Approximate values from a learned model for possibly hypothetical materials (not calculations):

Crystal  Theory  Remark  Static dielectric constant
Al0.72Hf0.16Sr0.12O1.52 glass  ML-DFT-r2SCAN  a learned potential made the glass  11
B0.67Ba0.18Ti0.15O1.48 glass  ML-DFT-r2SCAN  a learned potential made the glass  8
amorphous Zn62Sn33In5 oxide  ML-DFT-r2SCAN  a learned potential made the glass  14
La0.73Al0.27Ox glass  ML-DFT-r2SCAN  a learned potential made the glass  22
Se0.47S0.38As0.15 glass  ML-DFT-r2SCAN  a learned potential made the glass  7.4
Ga0.65Sn0.35O1.68 glass  ML-DFT-r2SCAN  a learned potential made the glass  13
yttrium hafnium silicon oxynitride glass (Hf/(Y+Hf+Si) = 0.25, Si/(Y+Hf+Si) = 0.05, N/(N+O) = 0.12)  ML-DFT-r2SCAN  a learned potential made the glass  19
La0.65B0.26Zr0.09O1.55 glass  ML-DFT-r2SCAN  a learned potential made the glass  21
Ge0.86As0.14 glass  ML-DFT-r2SCAN  a learned potential made the glass  23
amorphous Si51La39Ge10 oxide  ML-DFT-r2SCAN  a learned potential made the glass  12
Al0.53Pb0.38Si0.09O1.35 glass  ML-DFT-r2SCAN  a learned potential made the glass  12
amorphous Al66Si21Ca13 oxide  ML-DFT-r2SCAN  a learned potential made the glass  8
amorphous Y50Bi50 oxynitride with 83% N  ML-DFT-r2SCAN  a learned potential made the glass  24
amorphous Si54Zr30H16 oxide  ML-DFT-r2SCAN  a learned potential made the glass  8
Si0.74Hf0.13Ge0.13Ox glass  ML-DFT-r2SCAN  a learned potential made the glass  5.0
amorphous N90Hf10 oxide  ML-DFT-r2SCAN  a learned potential made the glass  8